Machine-learning estimates for materials that may not exist (not simulated directly)

compound & method & remark & formation energy E_f [eV atom⁻¹] \\
\hline
amorphous Si53Al38La9 oxynitride with 30% N & ML-r2SCAN & a learned potential made the glass & -2.5 \\
amorphous S62Ta38 oxynitride with 19% N & ML-r2SCAN & a learned potential made the glass & -2.1 \\
amorphous Si-Sr-Sc-O-N (cation ratio Si:Sr:Sc = 42:32:26, N/(N+O) = 0.08) & ML-r2SCAN & a learned potential made the glass & -3.1 \\
amorphous Sb21As15Si10S54 & ML-r2SCAN+D3 & a learned potential made the glass & -0.3 \\
amorphous Ge–Si–Se–S (28 at.% Ge, 27 at.% Si, 5 at.% Se and 40 at.% S) & ML-r2SCAN+D3 & a learned potential made the glass & -0.2 \\
amorphous SiLaOx (Si:La = 97:3) & ML-r2SCAN & a learned potential made the glass & -2.9 \\
amorphous Si₀.₅₆Sc₀.₂₉Al₀.₁₅Ox & ML-r2SCAN & a learned potential made the glass & -3.1 \\
amorphous Si₀.₆₁Mg₀.₂₉Ti₀.₁Ox & ML-r2SCAN & a learned potential made the glass & -2.9 \\
amorphous La-Si-Ta-O-N (cation ratio La:Si:Ta = 46:39:15, N/(N+O) = 0.11) & ML-r2SCAN & a learned potential made the glass & -3.1 \\
amorphous Ta-Si-Y-O-N (cation ratio Ta:Si:Y = 45:37:18, N/(N+O) = 0.4) & ML-r2SCAN & a learned potential made the glass & -2.3 \\
amorphous Si97Ta3 oxynitride with 25% N & ML-r2SCAN & a learned potential made the glass & -2.3 \\
amorphous As87Y13 oxide & ML-r2SCAN & a learned potential made the glass & -2.0 \\